These calculated values have been blurred a little, so none is exact

According to approximate DFT-HSE06, the hydrogen–silicon complex (H$_\text{i}$–Si$_\text{In}$) in InP (indium phosphide) has a binding energy (positive if they attract) (Si_In(+1) + H_i(+1) → Si_In–H_i(+2)) of 0.02 eV.

At the approximate DFT-HSE06 level, the nitrogen–nitrogen complex (NS–NS) in tungstenite (tungsten disulfide) (P6$_{3}$/mmc) shows a binding energy (positive if they attract) (N_S(0) + N_S(0) → N_S–N_S(0)) of 0.05 eV.

At the approximate DFT-HSE06 level, the sulfur–carbon complex (SN–CGa) in GaN (gallium nitride) (remark: the host may rearrange around C_Ga–S_N(0)) shows a binding energy (positive if they attract) (C_Ga(+1) + S_N(+1) + 2 e⁻ → C_Ga–S_N(0)) of 0.89 eV.

According to approximate DFT-HSE06, the tungsten–carbon complex (WHf–CO) in monoclinic hafnium oxide (remark: the host may rearrange around C_O–W_Hf(+7); C_O–W_Hf(+7) may not be converged; C_O–W_Hf(+5) has rearranged away from the named sites; C_O–W_Hf can rearrange into a lower defect) has a transition level above valence band (+7/+5) of 2.14 eV.

At the approximate DFT-HSE06 level, As on Ga's site next to O on As's site in zinc-blende GaAs (F-43m) shows a transition level above valence band (+1/-1) of 0.95 eV.

According to approximate DFT-HSE06, a zinc divacancy (VZn–VZn) in ZnTe (zinc telluride) (remark: v_Zn–v_Zn can rearrange into a lower defect) has a transition level above valence band (-2/-3) of 0.91 eV.

At the approximate DFT-HSE06 level, the vacancy–carbon complex (VSi–CSi) in 4H-silicon carbide (remark: C_Si–v_Si can rearrange into a lower defect) shows a transition level below conduction band (0/-1) of 1.5 eV.

At the approximate DFT-r2SCAN level, Cl$_\text{i}$ migration in corundum alumina (charge state +1) shows a migration barrier (in all three dimensions) of 1.7 eV.